# Predictions of a model fitted to DFT for materials that may not exist (not first-principles results)

Ta₃Li₂AtO₆ in C2/m was studied in ML-r2SCAN shifted to the HSE06 gap, where its refractive index at long wavelengths equals 2.70.
Within ML-r²SCAN, ZrHg₃ in Pm3̄m is found to have a rms Fermi velocity of 4.85 ×10⁵ m/s.
Sr₆CrAl in P6̄m2 was studied in ML-r²SCAN, where its lowest plasma frequency equals 1.26 eV.
Within ML-r2SCAN+rVV10, La₁₀TeP₈S in P6₃mc is found to have a longitudinal sound speed of 4.91 km/s.
Within ML-r²SCAN, VFe₂Si₂ in I4/mmm is found to have a daylight through a 10 nm film of 21.5 %.
La12Y16In24Ga3Pd18Rh2 in C2/m was studied in ML-r²SCAN, where its interband ε2 (5 eV) equals 7.29.
Sc₄MgPd₃ in Cm was studied in ML-r²SCAN, where its interband ε2 (2 eV) equals 11.2.
Within ML-r²SCAN, the neutral Al vacancy (V_{Al}) in Mg₂AlSi₄ in Cmcm (Al-rich) is found to have a unrelaxed formation energy of 1.24 eV.
PbFCl-type EuIF was studied in ML-r²SCAN, where its log moment slope with log volume equals 0.03.
Within ML-r2SCAN+rVV10, Th₂CF in P4₂/m is found to have a sunlight absorbed by an opaque piece of 47.3 %.
ErCu₈Al₄ in I4/mmm was studied in ML-r²SCAN, where its lowest plasmon equals 15.2 eV.
Within ML-r2SCAN+U and HSE06, Sr4NiO5 in C2/m is found to have a strongest infrared line's intensity of 1196 km/mol.
K₂Li₂UTe₄ in P1̄ was studied in ML-r2SCAN+rVV10 and r2SCAN, where its hole polaron mass equals 2.93 m_e.
SbCuOTe in P4/nmm was studied in ML-r²SCAN, where its estimated least direct gap equals 0.42 eV.
MnLa2Se3S in P1 was studied in ML-r²SCAN, where its magnon bandwidth equals 9.0 meV.
Fe(110) [Im3̄m]/NbAs(103) [I4₁md] was studied in ML-r2SCAN+rVV10, where its contact potential equals 0.13 eV.
GdU₂V₄Rh in R3̄m was studied in ML-r²SCAN, where its permittivity at 633 nm (ε1) equals -2.2.
Within ML-r²SCAN, Mn₃RhAg₂ in Pmc2₁ is found to have a states at the Fermi level of 0.360 per eV per atom.
Si₂Ga₉Al in P4/mmm was studied in ML-r²SCAN, where its Poisson ratio equals 0.416.
Ba6PtSnIn in P312 was studied in ML-r²SCAN, where its Poisson ratio equals 0.306.
Within ML-r²SCAN, Y₃In₃Pd₂Al in Pnnm is found to have a resistivity times mean free path along worst axis of 68 ×10⁻¹⁶ Ω m².
Ge₆MoO₆(BO₃)₂ in P3̄1m was studied in ML-r2SCAN+rVV10, where its estimated gap slope with log volume equals 2.45 eV.
Within ML-r2SCAN+rVV10, Al3Sc(111) on In2O3(110) (bixbyite structure) (remark: this method failed a lab check) is found to have a contact angle of 72 degrees.
Within ML-r²SCAN, Nb2O5 in I-4 is found to have an electron polaron binding of 232 meV.
Within ML-r2SCAN+rVV10 with HSE06 band edges, Dy replacing Hg (Dy_{Hg}) in Mg₁₈Hg₁₇AlS₃₆ in C2 (at the defect's most favorable μ limit) (remark: further charges may be stable) is found to have a formation energy with Fermi level at valence band top (charge -1) of 3.33 eV.
Co₂IrSi in F4̄3m was studied in ML-r²SCAN, where its size of the spin polarisation at Fermi level equals 51.6 %.
Within ML-r2SCAN+rVV10, Zr₆Tl₃In₆P₄ in R3̄m is found to have an absorption of a small sphere in water (700 to 1350 nm) of 4.37 μm²/μm³.
Within ML-r²SCAN, NiRh2Be6 in Amm2 is found to have a states at Fermi level of 0.271 per eV per atom.
CaAu₈Zn₄ in I4/mmm was studied in ML-r²SCAN, where its colour CIELAB (L*) equals 90.4.
neodymium indium oxide in P6₃cm was studied in ML-r²SCAN, where its vibrational free energy (298 K) equals 24 meV/atom.
Within ML-r²SCAN, LaZr₂Al₇In₅Ag₄ in Cmm2 is found to have a width of hyperbolic range of 0.000 eV.
Within ML-r2SCAN+rVV10, P21/c Pt5Se4(001) on P4/mbm V3B2(100) is found to have a contact potential of 1.56 eV.